Machine-learning estimates, not calculations

According to ML-estimated HSE06 hybrid DFT, lithium in an interstitial position paired with aluminum-site hafnium in wurtzite AlN (space group P63mc, #186) has a pair binding energy (Hf_Al⁰ + Li_i⁺¹ ⇌ (Hf_Al-Li_i)⁺¹, positive means attraction) of 0.43 eV.
According to ML-predicted r2SCAN meta-GGA, interstitial cobalt (Co_i) diffusion in Si2N2O (space group Cmc21, #36) (orthorhombic, 2+ charge state) has a migration barrier of 0.44 eV.